Approximate values: calculated results with some random noise added.

The approximate r2SCAN (VASP, unrelaxed, k points: 4) result for the E<sub>seg</sub> (bulk → site) of B substituting for Si in plane 5 (site 2, 4 Si neighbors) at the a-Ti<sub>0.50</sub>Si<sub>0.50</sub>/Si interface, sample 5 is -0.3 eV.
For a substitutional gallium impurity at the a-Ti<sub>0.33</sub>(Si,Ge)0.67-on-Si<sub>0.5</sub>Ge<sub>0.5</sub> contact (sample 3, atomic plane 1, Si site 1, first shell of 1 Ge and 3 Si), we find the approximate r2SCAN (Ansatz, unrelaxed) E<sub>seg</sub> (bulk → site) to be -0.26 eV.
For the E<sub>seg</sub> (bulk → site) of Sn substituting for Si in plane 2 (site 1, 4 Si neighbors) at the a-Co<sub>0.50</sub>Si<sub>0.50</sub>/Si interface, sample 4, approximate HSE06 + spin-orbit coupling yields about -0.09 eV.
For the E<sub>seg</sub> (bulk → site) of In for Si in plane 3 (site 2, with 4 Si as neighbours) at a contact of amorphous Ni0.50Si0.50 on Si, sample 3, approximate r2SCAN (VASP, relaxed, spin orbit: False) yields about -0.46 eV.
Evaluating the E<sub>seg</sub> (bulk → site) for the As-doped a-Ti<sub>0.50</sub>Si<sub>0.50</sub>/Si contact (wide-cell sample 10, dopant on Si site 1 in plane 4, with 4 Si neighbors) with approximate r2SCAN (VASP, relaxed) gives about -0.71 eV.
